These calculated values have been blurred a little, so none is exact.

Approximate HSE06 puts the metastable ε(0/-1) − Ev for F on O's site next to a vacancy of O in HfZrO4 (Pc, an ordered alloy) at about 5.2 eV.
Approximate r²SCAN puts the minimum energy found with respect to the nearest pair for charge +3 and defect–defect distance 4.16 Å for Ge_Al–V_O in α-Al2O3 (R-3c) (remark: Ge_Al–v_O can rearrange into a lower defect) at about -0.05 eV.
Estimated binding energy for EF at the VBM (positive means attraction) for P_Si–P_Si in 4H-SiC (P6_3mc) (approximate HSE06): about -0.14 eV.
Checked the approximate r²SCAN minimum energy found with respect to the nearest pair for charge +1 and defect–defect distance 4.52 Å for Lu_Hf–V_O in monoclinic HfO2 and got 0.53 eV.
With the approximate dielectric-dependent hybrid + SOC functional, the barrier height for holes going from β-Al0.75Ga1.25O3 to β-Ga2O3 for the β-(AlxGa1−x)2O3 (x = 0.375)/β-Ga2O3 heterojunction, strained to β-Al0.5Ga1.5O3 (010) (remark: this method failed a lab check: barrier for holes) works out to about 0.07 eV.
The value we adopt for the approximate r2SCAN+rVV10 with HSE06 band edges barrier height for electrons going from MoTeSe to MoS2 of a bilayer with MoS2 on top of MoTeSe is about 0.2 eV.
Here the E_f^vac for Re migration by the vacancy mechanism in Ta (Im-3m, bcc, on Ta's site, paired with a vacancy of Ta) is given by approximate r²SCAN as about 2.87 eV.
Modelling Sr_Hf–Cu_i in monoclinic HfO2 (remark: the host may rearrange around Sr_Hf(0)) with approximate HSE06, one finds that the binding energy for neutral pair from neutral constituents (positive means attraction) is 6.68 eV.
The approximate r2SCAN+rVV10 value of the work of separation for P4/nmm SrTiN2(001) on Fd-3m Si(100) is about 2.6 J m-2.
For Ti_i diffusion in YOF (R-3m, rhombohedral, charge state +4) (remark: r2SCAN's barrier changed by +0.55 eV from the smaller supercell to the larger, so it may not be converged in the cell's size; In r2SCAN a form with the displaced host atom further from the guest, or the host further rearranged, lies up to 0.8 eV below the lowest compact form; In r2SCAN the search met a form with two or more host atoms on other elements' sites, 3.5 eV under the path's top; The r2SCAN search in 96 sites also met a path whose top is at only about 2.0 eV), we find the approximate r²SCAN three-dimensional diffusion barrier (upper limit) to be about 4.69 eV.
When N_O–Sn_In in ZnGaInO4 (P2/m, alloy in an ordered configuration) is treated with approximate r²SCAN, the minimum energy found with respect to the nearest pair for charge 0 and defect–defect distance 3.99 Å is about 0.5 eV.
What does approximate HSE06 + SOC give for the barrier height for electrons going from Hg0.6875Zn0.3125S0.75Se0.25 to Hg0.25Cd0.6875Mg0.0625S of the Hg0.6875Zn0.3125S0.75Se0.25/Hg0.25Cd0.6875Mg0.0625S heterojunction, strained to InP (110)? about 0.6 eV.
The barrier height for electrons going from BiVO4 to SiO2 for trigonal SiO2(10-10) on monoclinic BiVO4(010), according to approximate r2SCAN+rVV10 with HSE06 band edges, is 2.72 eV.
The ε(+2/0) − Ev for Cl_S–H_i in sphalerite (ZnS) (remark: Cl_S–H_i(+2) is lower with its parts further apart), according to approximate HSE06, is 1.74 eV.
